Estimates for ideal, clean interfaces

## MoSi2-type OsAl2 (101) grown on rhombohedral KErTe2 (0001)
estimated r²SCAN+rVV10 results
ideal work of separation: 0.34 J/m²

## orthorhombic Sb2Se3 (100) grown on orthorhombic Sr2Ta2O7 (010)
estimated r²SCAN+rVV10 results
ideal work of separation: 0.29 J/m²

## tetragonal PdHg (101) grown on orthorhombic ZrGe2 (001)
estimated r²SCAN+rVV10 results
ideal work of separation: 2.06 J/m²

## tetragonal Ni3P (100) grown on stannite Cu2CdGeTe4 (001)
estimated r²SCAN+rVV10 results
remark: this method failed a lab check: work of separation
ideal work of separation: 1.67 J/m²

## P4mm PbTiO3(100) on R-3m AgScO2(01-12)
estimated r²SCAN+rVV10 results
ideal work of separation: 1.39 J/m²

## cubic LiCl (100) grown on orthorhombic SrCO3 (101)
estimated r²SCAN+rVV10 results
ideal work of separation: 0.39 J/m²

## cubic YB12 (111) grown on cubic NiAl (111)
estimated r²SCAN+rVV10 results
ideal work of separation: 4.16 J/m²

## P63/mmc PdTe(10-10) on I-42d CuAlTe2(110)
estimated r²SCAN+rVV10 results
remark: this method failed a lab check: work of separation
ideal work of separation: 0.94 J/m²

## MoSi2-type TaNi2 (001) grown on orthorhombic NiSi (111)
estimated r²SCAN+rVV10 results
ideal work of separation: 4.15 J/m²

## orthorhombic SrSn (010) grown on hexagonal MnTe (10-12)
estimated r²SCAN+rVV10 results
remark: this method failed a lab check: work of separation
ideal work of separation: 0.77 J/m²

## orthorhombic Ir3Si4 (100) grown on D03 Fe3Si (100)
estimated r²SCAN+rVV10 results
ideal work of separation: 4.44 J/m²

## rhombohedral NaInSe2 (01-12) grown on rhombohedral RbSmO2 (10-14)
estimated r²SCAN+rVV10 results
ideal work of separation: 0.48 J/m²

## tetragonal MoSi2 (101) grown on tetragonal SnO2 (100)
estimated r²SCAN+rVV10 results
remark: this method failed a lab check: work of separation
ideal work of separation: 2.12 J/m²

## Fm-3m Au(110) on P21/c Bi2O3(010)
estimated r²SCAN+rVV10 results
remark: this method failed a lab check: work of separation
ideal work of separation: 0.68 J/m²

## orthorhombic AlTaO4 (010) grown on rhombohedral Ga2O3 (0001)
estimated r²SCAN+rVV10 results
ideal work of separation: 1.72 J/m²

## cubic NiAl (110) grown on α-Pt2Si (112)
estimated r²SCAN+rVV10 results
ideal work of separation: 3.46 J/m²

## cubic ScS (100) grown on orthorhombic BiInO3 (110)
estimated r²SCAN+rVV10 results
remark: this method failed a lab check: work of separation
ideal work of separation: 1 J/m²

## cubic CdTe (110) grown on perovskite CaSnO3 (100)
estimated r²SCAN+rVV10 results
ideal work of separation: 0.51 J/m²

## fcc Pd (111) grown on cubic MgAg (110)
estimated r²SCAN+rVV10 results
ideal work of separation: 3.35 J/m²

## hexagonal Si3N4 (10-10) grown on perovskite KMgH3 (110)
estimated r²SCAN+rVV10 results
ideal work of separation: 1.19 J/m²

## Pm-3m LaPb3(100) on P6/mmm ScB2(10-11)
estimated r²SCAN+rVV10 results
ideal work of separation: 1.83 J/m²

## C2/c GdNbO4(010) on P63/mmc BN(0001)
estimated r²SCAN+rVV10 results
ideal work of separation: 0.3 J/m²

## tetragonal Nb5Si3 (110) grown on orthorhombic Mo2C (111)
estimated r²SCAN+rVV10 results
ideal work of separation: 4.37 J/m²

## body-centered tetragonal In (110) grown on cubic ZrC (100)
estimated r²SCAN+rVV10 results
ideal work of separation: 1.62 J/m²